Estimates, from a fitted model

# ML-estimated thermal conductivity [W/m·K]; ML-estimated polycrystalline bulk modulus [GPa]; ML-estimated formation energy [eV/atom]
Ge2H6Te is 4.00 9.4 0.08
P1.8V0.2O3 is 3.61 22.7 -2.04
Be0.94Mg0.06Ga2GeS6 is 2.30 46.8 -0.87
Cs4I7In is 0.342 9.9 -1.46
Sr3GaSb2.97As0.03 is 1.06 36.7 -0.97
Al5Ba2O30Sc3Te8 is 1.56 63 -2.38
Ge2Ru2Sr is 18.2 82 -0.52
CaS3Si is 1.77 41.7 -1.52
Gd0.99Lu0.01VO4 is 8.2 125 -3.17
Zr1.5Hf0.5Rh is 9.7 126 -0.66
CaGe2P2 is 4.60 64 -0.55
TbO9Cl3 [P21/c] is 1.71 30.4 -0.73
KSm6AgGe6O22 is 1.97 120 -2.75
Nb3.5Zr1.5Sb4 is 5.0 103 -0.54
Ba0.9Sr0.1Cl2 is 1.22 32.0 -2.95
Co0.9Sb0.1 is 21.8 159 -0.02
Ca1.008Mg0.7872Co0.1968Fe0.005Mn0.003C2O6 is 4.34 97 -2.31
Bi2Ca2Yb is 1.64 38.7 -1.02
AsClO5 is 2.87 23.5 -0.46
TaH5Pr5Cl3 is 2.51 61 -1.23
Sc0.2Yb1.8Si2O7 is 4.19 152 -3.49
GaIS2 is 2.09 20.5 -0.61
Na4O10Ru2TeZr is 1.75 72 -1.96
Ba2K2O3 [P21/c] is 1.15 40.6 -2.17